Machine-learning estimates, not calculations

{"compound": "low quartz (SiO2)", "system": "arsenic on the silicon site neighboring yttrium on the silicon site", "method": "ML-HSE06", "association energy for neutral defects (positive if bound) [eV]": 4.08}
{"compound": "cubic diamond (C)", "system": "substitutional iron dopant neighboring a monovacancy", "method": "estimated HSE06", "association energy for Fe_C[0] + V_C[-] -> (Fe_C–V_C)[-] (positive if bound) [eV]": 8.52}
{"compound": "CuAu-type InGaAs2", "system": "tellurium on the arsenic site neighboring interstitial lithium, atomically ordered alloy", "method": "estimated HSE06", "association energy for Te_As[+] + Li_i[+] -> (Te_As–Li_i)[2+] (positive if bound) [eV]": -0.33}
{"compound": "α-Al2O3", "space_group": "R-3c", "system": "Be on Al's site next to a vacancy of Al", "method": "estimated HSE06", "association energy for Fermi energy at the conduction band edge (positive if bound) [eV]": -1.15}
{"compound": "Si", "system": "substitutional phosphorus dopant neighboring interstitial potassium", "method": "ML-HSE06", "association energy for Fermi energy at mid-gap (positive if bound) [eV]": -0.44}
{"compound": "cubic BAs", "space_group": "F-43m, #216", "system": "gallium on the boron site neighboring niobium on the boron site", "method": "ML-HSE06", "association energy for Ga_B[0] + Nb_B[2+] -> (Ga_B–Nb_B)[2+] (positive if bound) [eV]": 0.02}
{"compound": "monoclinic HfO2", "space_group": "P21/c", "system": "Sr on Hf's site next to interstitial Mn", "method": "ML-predicted HSE06", "association energy for Sr_Hf[2-] + Mn_i[2+] -> (Sr_Hf–Mn_i)[0] (positive if bound) [eV]": 1.41}
{"compound": "hexagonal La2O3", "space_group": "P-3m1", "system": "C on La's site next to Si on La's site", "method": "surrogate HSE06", "association energy for C_La[5-] + Si_La[+] -> (C_La–Si_La)[4-] (positive if bound) [eV]": 1.27}
{"compound": "α-quartz GeO2", "space_group": "P3121", "system": "Ti on Ge's site next to Zn on Ge's site", "method": "surrogate HSE06", "association energy for Ti_Ge[0] + Zn_Ge[2-] -> (Ti_Ge–Zn_Ge)[2-] (positive if bound) [eV]": 0.18}
{"compound": "3C-SiC", "system": "germanium on the silicon site neighboring phosphorus on the silicon site", "method": "ML-HSE06", "association energy for Fermi energy at the conduction band edge (positive if bound) [eV]": -0.01}
{"compound": "cubic Sc2O3", "space_group": "Ia-3, #206", "system": "arsenic on the oxygen site neighboring rhenium on the scandium site", "method": "surrogate HSE06", "association energy for As_O[0] + Re_Sc[2+] -> (As_O–Re_Sc)[2+] (positive if bound) [eV]": 1.18}
{"compound": "AlN", "system": "beryllium on the aluminum site neighboring tin on the aluminum site", "method": "ML-estimated HSE06", "association energy for neutral defects (positive if bound) [eV]": 4.39}
{"compound": "baddeleyite (ZrO2)", "system": "lutetium on the zirconium site neighboring silicon on the oxygen site", "method": "estimated HSE06", "association energy for Lu_Zr[-] + Si_O[2-] -> (Lu_Zr–Si_O)[3-] (positive if bound) [eV]": -0.49}
{"compound": "diamond-cubic Ge", "space_group": "Fd-3m", "system": "P on Ge's site next to Zr on Ge's site", "method": "ML-predicted HSE06", "association energy for neutral defects (positive if bound) [eV]": 0.36}
{"compound": "zinc blende SiGe", "space_group": "F-43m, #216", "system": "tantalum on the silicon site neighboring a vacancy on the silicon sublattice, atomically ordered alloy", "method": "ML-estimated HSE06", "association energy for Ta_Si[0] + V_Si[3-] -> (Ta_Si–V_Si)[3-] (positive if bound) [eV]": 1.03}
{"compound": "beta-Ga2O3", "system": "sulfur on the oxygen site neighboring interstitial nickel", "method": "ML-estimated HSE06", "association energy for Fermi level at the host's own trapped hole's level (positive if bound) [eV]": -1.93}